Crystal, Method, Remark, Electron barrier [eV]
Zn(0001)–monolayer ZrS3 interface, ML-r2SCAN+rVV10 with HSE06 band edges, this method failed a lab check, 0.09